Task: estimate the ML-r2SCAN+rVV10 result for single-layer arsenene/Nb(100).
Answer: unrelaxed work of adhesion 5.5 J m⁻²

Q: What does ML-r2SCAN+rVV10 give for single-layer HfSe2/Td-WTe2?
A: The unrelaxed work of adhesion is 0.3 J m⁻².

Q: What does ML-r2SCAN+rVV10 give for single-layer PtSe2/NiAl(110)?
A: The unrelaxed work of adhesion is 1.1 J m⁻².

Task: estimate the ML-r2SCAN+rVV10 result for single-layer GeSe/RuAl(110).
Answer: unrelaxed work of adhesion 3.1 J m⁻²

Q: What does ML-r2SCAN+rVV10 give for single-layer α-In2Se3 (tetrahedral In down)/V(110)?
A: The unrelaxed work of adhesion is 5.7 J m⁻².

Q: What does ML-r2SCAN+rVV10 give for single-layer arsenene/Pd(110)?
A: The unrelaxed work of adhesion is 2.6 J m⁻².

Q: What does ML-r2SCAN+rVV10 give for single-layer GeS/TaS2?
A: The unrelaxed work of adhesion is 0.4 J m⁻².

Q: What does ML-r2SCAN+rVV10 give for monolayer h-BN on 1T-TaS2?
A: The unrelaxed work of adhesion is 0.3 J m⁻².

Q: What does ML-r2SCAN+rVV10 give for single-layer phosphorene/Pt3Sn(111)?
A: The unrelaxed work of adhesion is 2.1 J m⁻².

Q: What does ML-r2SCAN+rVV10 give for monolayer MoSSe (S side down) on Sb(01-12)?
A: The unrelaxed work of adhesion is 0.4 J m⁻².

Q: What does ML-r2SCAN+rVV10 give for monolayer GaTe on Re(10-10)?
A: The unrelaxed work of adhesion is 2.0 J m⁻².

Q: What does ML-r2SCAN+rVV10 give for single-layer h-BN/Pd(110)?
A: The unrelaxed work of adhesion is 0.7 J m⁻².

Task: estimate the ML-r2SCAN+rVV10 result for single-layer SnSe/Sn(101).
Answer: unrelaxed work of adhesion 0.5 J m⁻²

Q: What does ML-r2SCAN+rVV10 give for single-layer phosphorene/ZrSiSe?
A: The unrelaxed work of adhesion is 0.3 J m⁻².

Task: estimate the ML-r2SCAN+rVV10 result for single-layer InSe/Mo(111).
Answer: unrelaxed work of adhesion 4.2 J m⁻²

Task: estimate the ML-r2SCAN+rVV10 result for single-layer Sb2Te3/RhTe2.
Answer: unrelaxed work of adhesion 0.4 J m⁻²